ML-r2SCAN predicts that orthorhombic Ta<sub>8</sub>Al<sub>3</sub>PtW<sub>4</sub> in No. 69 has an E<sub>form</sub> of -0.2 eV per atom. ML-r2SCAN gives As4Po5 in P21/m an E<sub>form</sub> of 0.1 eV per atom. ML-r2SCAN predicts that orthorhombic Pt<sub>2</sub>CuZn<sub>2</sub>Al in No. 19 has an E<sub>form</sub> of -0.6 eV per atom. ML-r2SCAN predicts that tetragonal Zr<sub>2</sub>Rh<sub>3</sub>Pb<sub>2</sub> in No. 139 has an E<sub>form</sub> of -0.6 eV per atom.